However they are worded, all statements below give machine-learned estimates of the named method's results, not calculations or measurements. Some random noise has been added.

We consider Y on Ge's site next to interstitial Al in zinc-blende SiGe (F-43m, an ordered alloy), for which the surrogate HSE06 binding energy Eb for neutral defects (energy cost of separating the pair) is 2.6 eV.
At the surrogate HSE06 level, the binding energy (positive if they attract) (between neutral defects) for a defect pair of a substitutional aluminum impurity and interstitial vanadium in diamond cubic Si (Fd-3m, #227) is 2.0 eV.
For reference, the surrogate HSE06 binding energy (positive if they attract) (between neutral defects) for N on Si's site next to interstitial F in zinc-blende SiGe (F-43m, an ordered alloy) is 1.7 eV.
In this work, the pair binding energy (neutral pair from neutral constituents, energy released on pairing) for the Cl_{Ge}–Ca_{Ge} complex in germanium at the surrogate HSE06 level is 3.2 eV.
We consider the Ta–Re complex (Ta_i–Re_Si) in Si (elemental silicon), for which the surrogate HSE06 pair binding energy for neutral defects (isolated defects minus complex) is 2.4 eV.
Note on Ga on a lattice site paired with S on a lattice site in diamond-cubic Ge (Fd-3m): binding energy Eb for neutral pair from neutral constituents (> 0 is attractive) with surrogate HSE06 is 1.76 eV.
Estimated binding energy of the added interstitial for the defect in diamond cubic Si (Fd3̄m) made by adding the Ni_i defect to a monovacancy with one Ge substituted in its first shell (remark: all defects neutral) (surrogate HSE06): 3.76 eV.
Within the surrogate HSE06 approximation, the interstitial trapping energy for the defect in Si made by adding Co at an interstitial site to a vacancy with two As on neighbouring lattice sites (remark: all defects neutral) takes the value 3.07 eV.
Entry for the defect in Si made by adding interstitial Cl to a complex of one vacancy and one In on adjoining lattice sites: surrogate HSE06 sequential binding energy (energy with which the preformed neutral cluster holds one further neutral interstitial) = 3.39 eV.
The surrogate HSE06 data give the binding energy for neutral defects (positive means attraction) for B_{Si}–In_{Si} in zinc-blende GeSi (F-43m, alloy with ordered site occupancy) as 0.49 eV.
